Output of a DFT surrogate for materials that may not exist (not simulated directly).

When Re(Ca) in C2CaMgO6 in R-3, no. 148 is calculated with ML-r2SCAN with HSE06 band edges (remark: further charges may be stable), the acceptor ionization energy (0/-) is 5.8 eV.
We ran ML-r2SCAN with HSE06 band edges on V(Te) in PbSc2Te4 in C2/m, no. 12 (remark: further charges may be stable) and found that its acceptor ionization energy (0/-) is 0.9 eV.
When Fe on Al's site in Al17O21N3 in P1 is calculated with ML-r2SCAN with HSE06 band edges (remark: further charges may be stable), the acceptor ionization energy (0/-) is 2.9 eV.
We ran ML-HSE06 on N(Bi) in BaBi2Mg2 in P-3m1, no. 164 (remark: further charges may be stable) and found that its acceptor ionization energy (0/-) is 1.1 eV.
When O(i) in CsInO4Si in C222_1, no. 20 is calculated with ML-r2SCAN+rVV10 with HSE06 band edges (remark: further charges may be stable), the acceptor ionization energy (0/-) is 2.9 eV.
When N on Se's site in PbSe in Fm-3m is calculated with ML-r2SCAN+rVV10 with HSE06 band edges (remark: further charges may be stable), the acceptor ionization energy (0/-) is 0.0 eV.
We ran ML-HSE06 on O on N's site in BaSiN2 in Cmce (remark: further charges may be stable) and found that its acceptor ionization energy (0/-) is 3.5 eV.
We ran ML-r2SCAN with HSE06 band edges on N(i) in GeN2Zn in Pna2_1, no. 33 (remark: further charges may be stable) and found that its acceptor ionization energy (0/-) is 2.7 eV.
When N(O) in ClOSc in Pmmn, no. 59 is calculated with ML-r2SCAN+rVV10 with HSE06 band edges (remark: further charges may be stable), the acceptor ionization energy (0/-) is 1.9 eV.
We ran ML-HSE06 on Y(i) in Ga2O9Y4 in P2_1/c, no. 14 (remark: further charges may be stable) and found that its acceptor ionization energy (0/-) is 4.9 eV.
When Zn(Tm) in O3ScTm in R-3c, no. 167 is calculated with ML-r2SCAN with HSE06 band edges (remark: further charges may be stable; 4f levels left out), the acceptor ionization energy (0/-) is 1.0 eV.
We ran ML-HSE06 on Ge(As) in AlAs2K3 in P-1, no. 2 (remark: further charges may be stable) and found that its acceptor ionization energy (0/-) is 0.7 eV.
When N on O's site in Pb2ReO4 in Pbam is calculated with ML-r2SCAN with HSE06 band edges (remark: further charges may be stable), the acceptor ionization energy (0/-) is 0.4 eV.
When F on Te's site in BaTe2 in I4/mcm is calculated with ML-r2SCAN+rVV10 with HSE06 band edges (remark: further charges may be stable), the acceptor ionization energy (0/-) is 0.1 eV.
When N(O) in O3SnZn in R3c, no. 161 is calculated with ML-HSE06 (remark: further charges may be stable), the acceptor ionization energy (0/-) is 2.2 eV.
When F on Se's site in YPSe3S in P-1 is calculated with ML-HSE06 (remark: further charges may be stable), the acceptor ionization energy (0/-) is 1.2 eV.